{"formula": "Na4Ga3Si3O12Cl sodalite", "xc": "ML-r2SCAN meta-GGA", "conduction-band effective mass [m_e]": 0.49}